Approximate values from a learned model (not simulated directly).

ML-DFT-r2SCAN gives VCoTaPt [Pmmm] a net magnetic moment of 0.000 μB/atom.
ML-DFT-r2SCAN predicts that La2Au7Al12 [P-6] has an elastic constant (C33) of 164 GPa.
ML-DFT-r2SCAN predicts that ordered K0.625Na0.25Li0.125Si [P21] has a hole mass (along c) of 2.38 m_e.
ML-DFT-r2SCAN predicts that LuNiGe2 [R3m] has a rms Fermi velocity of 6.44 ×10⁵ m/s.
ML-DFT-r2SCAN predicts that ReTiIn2 [P4/mmm] has a log moment slope with log volume of 5.01.
ML-DFT-r2SCAN predicts that Y4SiNSb [Cmcm] has a mean interband ε2 from 800 to 2500 nm of 18.6.
ML-r2SCAN+rVV10 and r2SCAN gives LiGaCl4 (lithium tetrachlorogallate) [P212121] a highest polar longitudinal frequency of 418 cm-1.
ML-DFT-r2SCAN gives YPt4Al [F-43m] an elastic constant (C11) of 247 GPa.